Wherever a method is named below, the value is a machine-learned estimate of what it would give, not a calculation or measurement. Some random noise has been added.

Note on Ta(110) deposited over 2.9e14 atoms/cm² of carbon on FeB-structured TiB(101) (remark: not checked against measurements): relaxed separation work with ML-estimated r2SCAN meta-GGA is about 4.87 J/m^2.
Q: What is the ML-estimated HSE06 hybrid DFT interstitial-to-cluster binding energy for an extra palladium atom between lattice sites attached to the vacancy-centred Se3V cluster in diamond cubic Si (Fd-3m) (remark: all defects neutral)? A: 1.96 eV.
According to ML-estimated r2SCAN meta-GGA, the film-substrate work of separation (including relaxation, with the impurity remaining on the surface where it is more stable) for an overlayer of Ta(110) on TiO2-terminated cubic perovskite-structured SrTiO$_{3}$(001) with zirconium at a coverage of 1.00 ML at the buried interface (remark: not checked against measurements) equals about 2.1 J/m^2.
Checked the ML-estimated HSE06 hybrid DFT binding energy (drop in energy from two distant neutral defects to one neutral pair) for a complex of phosphorus occupying one Se site and substitutional nitrogen on the Se site at nearest-neighbour separation in monolayer MoSe$_{2}$ and got 1.1 eV.
When Sn(100) in contact with fluorite-structured CoSi$_{2}$(110) across an interface containing 10.0 atoms/nm² of fluorine (remark: not checked against measurements) is treated with ML-estimated r2SCAN meta-GGA, the relaxed separation work (lower of the values for leaving the impurity on the film or on the substrate) is 0.16 J/m^2.
Checked the ML-estimated r2SCAN meta-GGA segregation energy per dopant atom for the Hf$_{2}$Au (relaxed from COD 1510176)/Si(110) interface with one aluminum atom in an interstitial position (remark: an idealized interface) and got about -2.1 eV.
For the binding energy of the complex (positive means attraction) for neutral defects of the beryllium–iron complex (Be_{N}–Fe_{i}) in sinoite (Si2N2O), ML-estimated HSE06 hybrid DFT yields 5.2 eV.
The ML-estimated r2SCAN meta-GGA result for the segregation energy (best interface site versus semiconductor bulk, negative values favour pile-up) of tin occupying one Si site sitting between the Rh film and the Si(111) surface (remark: an idealized interface) is about -0.1 eV.
As for the Au(111)/rock salt-structured NbN(001) interface after the addition of 0.19 ML of fluorine (remark: not checked against measurements), the work of separation (relaxed, with the impurity staying on whichever surface gives the lower energy) with ML-estimated r2SCAN meta-GGA comes out at 0.21 J/m^2.
